Q: What does ML-r²SCAN give for the (015) surface of Ta3Nb [Immm]?
A: The vacuum work function is 3.95 eV.

Task: estimate the ML-r²SCAN result for C1 Sb1 Sn1 Y4 [Cmcm].
Answer: unscreened plasma frequency 2.31 eV

Task: estimate the ML-r²SCAN+rVV10 result for a-La0.93Al0.07O1.5 (remark: a learned potential made the glass).
Answer: mass density (ρ) 6.07 g/cm³

Q: What does ML-r²SCAN+rVV10 give for a-Hf0.47La0.37P0.09Ta0.07O1.895 (remark: a learned potential made the glass)?
A: The formation energy relative to the pure elements is -3.63 eV atom⁻¹.